Values estimated by a neural network (not calculations)

Calculations on trigonal LaPtSbO6 (P312) with ML-r2SCAN, quasi-harmonic to first order yield a mean linear thermal expansion at 300 K by r2SCAN of 3 10⁻⁶/K.
Calculations on Ir2HfIn (I4/mmm) with ML-r2SCAN, quasi-harmonic to first order yield a mean linear thermal expansion at 300 K by r2SCAN of 8 10⁻⁶/K.
With ML-r²SCAN, we obtain for tetragonal Sr5MgP2F (I4/mcm) a mean linear thermal expansion at 300 K of 19 ppm/K.
Calculations on Pr4Si4S7O7 (P21/c) with ML-r2SCAN+rVV10 yield a mean linear thermal expansion at 300 K of 8 ppm/K.
With ML-r2SCAN, quasi-harmonic to first order, we obtain for tetragonal MgSi4N5 (I4/m) a mean linear thermal expansion at 300 K by r2SCAN of 6 10⁻⁶/K.
With ML-r²SCAN, we obtain for orthorhombic Ba2Ga3Al (Fmmm) a mean linear thermal expansion at 300 K of 15 ppm/K.
Calculations on tetragonal Sc4Sn2Pd (I4/mmm) with ML-r2SCAN, quasi-harmonic to first order yield a mean linear thermal expansion at 300 K by r2SCAN of 12 10⁻⁶/K.
With ML-r2SCAN, quasi-harmonic to first order, we obtain for orthorhombic Sc2WN4 (Pnma) a mean linear thermal expansion at 300 K by r2SCAN of 6 10⁻⁶/K.
With ML-r2SCAN, quasi-harmonic to first order, we obtain for hexagonal Cu3Ag2Be13 (P-6m2) a mean linear thermal expansion at 300 K by r2SCAN of 13 10⁻⁶/K.
Calculations on orthorhombic NiSn3B6Os3Pt (Pmm2) with ML-r2SCAN, quasi-harmonic to first order yield a mean linear thermal expansion at 300 K by r2SCAN of 7 10⁻⁶/K.
With ML-r2SCAN+rVV10, quasi-harmonic to first order, we obtain for rhombohedral BiSiTe3 (R-3) a mean linear thermal expansion at 300 K by r2SCAN of 11 10⁻⁶/K.
With ML-r2SCAN, quasi-harmonic to first order, we obtain for trigonal LiSmMoS4 (P31m) a mean linear thermal expansion at 300 K by r2SCAN of 14 10⁻⁶/K.
With ML-r2SCAN, quasi-harmonic to first order, we obtain for K2MgZr2Sc2O9 (P1) a mean linear thermal expansion at 300 K by r2SCAN of 10 10⁻⁶/K.
Calculations on monoclinic Ba4Au3Br (Pc) with ML-r2SCAN, quasi-harmonic to first order yield a mean linear thermal expansion at 300 K by r2SCAN of 19 10⁻⁶/K.
With ML-r2SCAN, quasi-harmonic to first order, we obtain for monoclinic Ho4Ta3Nb3Ge8 (C2/m) a mean linear thermal expansion at 300 K by r2SCAN of 8 10⁻⁶/K.
Calculations on orthorhombic V2RhIr (Amm2) with ML-r2SCAN+rVV10, quasi-harmonic to first order yield a mean linear thermal expansion at 300 K by r2SCAN of 7 10⁻⁶/K.